None of the values below was calculated or measured; each is a machine-learned estimate of what the named method would yield. Some random noise has been added.

For RuAl(110) deposited over an amount of N equivalent to 1/4 ML on HfO2(210) (polar orthorhombic hafnia structure) (remark: this method failed a lab check: a work of adhesion's change between two substrates), we find the estimated r2SCAN+rVV10 relaxed adhesion energy (work per area to split the interface, minimized over which surface keeps the impurity) to be 1.56 J/m2.
We report the estimated HSE06 defect-defect binding energy for the nearest-neighbour pair of a single Ge vacancy and Br occupying one Ge site in germanium (remark: all defects neutral) as about 2.48 eV.
For the binding energy of a single Zr adatom and a single Nb adatom side by side in monolayer WS2 (remark: all defects neutral), estimated HSE06 yields 3.1 eV.
Entry for interstitial Mo at the interface of Si(111) with an overlayer of PtGe (remark: an idealized interface): estimated r2SCAN solute segregation energy (energy with the dopant at its preferred interface site less that with it in the semiconductor) = -2.1 eV.
The estimated r2SCAN+rVV10 result for the relaxed film-substrate work of separation of the Rh(111)/O-ended PdCoO2(0001) (delafossite structure) stack with N at a coverage of 1/4 ML between the layers (remark: this method has passed no lab check, and failed one on pairs that react) is about 2.7 J/m².
With the estimated HSE06 functional, the neutral complex binding energy for one H atom in an interstitial position with Co at an interstitial site as its nearest neighbour in silicon works out to about 1.8 eV.
This section concerns the Au(111)/pseudobrookite-type Ta3N5(011) boundary decorated with C at 13.4 atoms per nm² (remark: not checked against measurements), whose interfacial work of separation in estimated r2SCAN is 0.46 J/m².
For the first-neighbour pair formed by a single Fe interstitial and P on the Sn sublattice in SnO (P4/nmm), we find the estimated HSE06 complex binding energy (sum of the two neutral formation energies minus that of the neutral pair) to be about 1.68 eV.
The estimated HSE06 functional places the defect-pair binding energy (all species neutral, positive for attraction) for substitutional Ga on the Si site paired with one Ag atom in an interstitial position at nearest-neighbour distance in silicon at about 1.49 eV.
